Estimated by a model fitted to DFT

When a bismuth dioxide (100)/InGaP2(100) [zincblende (110)] stack is calculated with ML-r2SCAN+rVV10, the ideal work of separation is 1.36 J/m^2.
When an yttrium chromite (100)/gold(III) oxide (010) stack is calculated with ML-r2SCAN+rVV10, the ideal work of separation is 2.61 J/m^2.
We ran ML-r2SCAN+rVV10 on a nickel germanide (001)/dicalcium silicate (100) stack (remark: this method failed a lab check: work of separation) and found that its ideal work of separation is 1.16 J/m^2.
When a TlErS2(0001)/neodymium oxide (01-11) stack is calculated with ML-r2SCAN+rVV10, the ideal work of separation is 0.45 J/m^2.
We ran ML-r2SCAN+rVV10 on Fd-3m LaRh2(111) on R3m InSe(0001) (remark: this method failed a lab check: work of separation) and found that its ideal work of separation is 1.32 J/m^2.
We ran ML-r2SCAN+rVV10 on a neodymium scandate (001)/Ga2AsP(112) [zincblende (110)] stack and found that its ideal work of separation is 1.42 J/m^2.
We ran ML-r2SCAN+rVV10 on a Cu6Sn5(100)/CuAu3(100) stack and found that its ideal work of separation is 2.37 J/m^2.
We ran ML-r2SCAN+rVV10 on P63/mmc Ta2GaC(0001) on I4/mcm Pt3Ge(101) and found that its ideal work of separation is 5.35 J/m^2.
We ran ML-r2SCAN+rVV10 on a magnesium stannide (110)/hexagonal cadmium sulfide (11-20) stack and found that its ideal work of separation is 0.65 J/m^2.
When a ZrW2(110)/dysprosium dihydride (110) stack is calculated with ML-r2SCAN+rVV10, the ideal work of separation is 3.03 J/m^2.
When a zinc antimonate (100)/osmium monosilicide (100) stack is calculated with ML-r2SCAN+rVV10, the ideal work of separation is 2.87 J/m^2.
We ran ML-r2SCAN+rVV10 on Fm-3m Co2MnSn(100) on R32 Ni3S2(10-11) and found that its ideal work of separation is 3.11 J/m^2.
We ran ML-r2SCAN+rVV10 on a hexagonal yttrium disilicide (11-20)/indium monoselenide (0001) [P6_3/mmc] stack (remark: this method failed a lab check: work of separation) and found that its ideal work of separation is 0.55 J/m^2.
We ran ML-r2SCAN+rVV10 on a tantalum nitride (11-20) [P-6m2]/indium fluoride (01-12) stack (remark: this method failed a lab check: work of separation) and found that its ideal work of separation is 2.75 J/m^2.
When Cmcm ZrSi(010) on I-4m2 KGa3(112) is calculated with ML-r2SCAN+rVV10 (remark: this method failed a lab check: work of separation), the ideal work of separation is 1.73 J/m^2.
We ran ML-r2SCAN+rVV10 on Hf(0001) on Y2SiO5(001) (X2 oxyorthosilicate structure) (remark: this method failed a lab check: a work of adhesion's change between two substrates) and found that its ideal work of separation is 1.8 J/m^2.